Learned estimates of DFT results for real and hypothetical materials (not simulated directly):

Task: estimate the ML-r2SCAN, quasi-harmonic to first order result for ZnBaSi (space group P6$_{3}$/mmc).
Answer: mean linear thermal expansion at 300 K by r2SCAN 13.6 10⁻⁶/K

Task: estimate the ML-r2SCAN, quasi-harmonic to first order result for Al$_{16}$SiGa$_{15}$ (space group I$\bar{4}$3m).
Answer: mean linear thermal expansion at 300 K by r2SCAN 18.3 10⁻⁶/K

Q: What does ML-r2SCAN, quasi-harmonic to first order give for Al$_{2}$PdSr$_{2}$ (space group Immm)?
A: The mean linear thermal expansion at 300 K by r2SCAN is 15.5 10⁻⁶/K.

Task: estimate the ML-r2SCAN result for In$_{3}$Pt$_{2}$ (space group P$\bar{3}$m1).
Answer: mean linear thermal expansion at 300 K 12.4 ppm/K

Q: What does ML-r2SCAN, quasi-harmonic to first order give for Cu$_{6}$Tl$_{4}$O$_{5}$ (space group P31c)?
A: The mean linear thermal expansion at 300 K by r2SCAN is 16.3 10⁻⁶/K.

Q: What does ML-r2SCAN, quasi-harmonic to first order give for LuGdSiO$_{5}$ (space group P2$_{1}$/c)?
A: The mean linear thermal expansion at 300 K by r2SCAN is 5.9 10⁻⁶/K.

Task: estimate the ML-r2SCAN, quasi-harmonic to first order result for YCsB$_{7}$Sb$_{7}$O$_{30}$ (space group I4$_{1}$md).
Answer: mean linear thermal expansion at 300 K by r2SCAN 3.1 10⁻⁶/K

Task: estimate the ML-r2SCAN result for Pd$_{2}$Ir$_{2}$HfY$_{3}$ (space group P$\bar{1}$).
Answer: mean linear thermal expansion at 300 K 9.6 ppm/K

Task: estimate the ML-r2SCAN result for IrNbGe (space group Pnma).
Answer: mean linear thermal expansion at 300 K 7.3 ppm/K

Q: What does ML-r2SCAN give for V2Co3Pt4 (space group C2/m)?
A: The mean linear thermal expansion at 300 K is 10.3 ppm/K.

Task: estimate the ML-r2SCAN, quasi-harmonic to first order result for In$_{7}$Ba (space group P4/mmm).
Answer: mean linear thermal expansion at 300 K by r2SCAN 19.5 10⁻⁶/K

Q: What does ML-r2SCAN give for Mn (space group P222)?
A: The mean linear thermal expansion at 300 K is 17.3 ppm/K.

Task: estimate the ML-r2SCAN, quasi-harmonic to first order result for OsNiTa (space group Pnma).
Answer: mean linear thermal expansion at 300 K by r2SCAN 6.9 10⁻⁶/K

Q: What does ML-r2SCAN+U give for scandium monoxide (ScO) (space group P$\bar{6}$2m)?
A: The mean linear thermal expansion at 300 K is 8.6 ppm/K.

Task: estimate the ML-r2SCAN, quasi-harmonic to first order result for Ba2GaGe6Rh4 (space group R-3m).
Answer: mean linear thermal expansion at 300 K by r2SCAN 12.8 10⁻⁶/K

Q: What does ML-r2SCAN, quasi-harmonic to first order give for Pd$_{3}$Sc (space group P6$_{3}$/mmc)?
A: The mean linear thermal expansion at 300 K by r2SCAN is 12.1 10⁻⁶/K.